Estimated by a model fitted to DFT

Formula  Theory  Work of separation W_sep [J m-2]
B2 HoRh(110) deposited on cubic YSe(100)  ML-estimated r2SCAN+rVV10  1.5
Fm-3m HfN(100) on P4/mbm Nb3Si2(100)  ML-estimated r2SCAN+rVV10  2.53
monoclinic As2Se3(010) deposited on orthorhombic PdP2O6(010)  ML-estimated r2SCAN+rVV10  0.32
Pm-3m YMg(110) on Fdd2 Y3Ge5(010)  ML-estimated r2SCAN+rVV10  1.97